# Surrogate-model predictions for materials that may not exist (not simulated directly)

When the Nb5H4 (001) surface (I4/m, #87) is calculated with ML-DFT (r2SCAN), the work function is 4.06 eV.